Estimates, from a fitted model

Table. ML-estimated elastic stiffness constant C44 [GPa].
NbAlV 80
Mg1.89Ga1.11O4 80
Li9GaP4 29
NbFe4Ga5 80
KCsCl2 5.3
KCsBr2 (Fm-3m) 4.2
CaTi2 25
Ag5Te3 14
Nb2ZnPb3O9 54
HoFe2B2S (I4/mmm) 90
Ba2B3 16
EuTi0.96Nb0.04O3 110
MgLiF3 56
Ge(WO4)2 39
NbCd6 49
Cd0.1Rh0.9 140
VSe7 7.1
Ce0.9La0.1O1.955 60
Ta0.11W0.89 (Im-3m) 150
Rb6Ce2Ag3Bi3Br24 6.8
Nb2Ni2O7 68
Hf(WS4)2 15
Eu0.8Sr0.2O 51
NbMnZr 51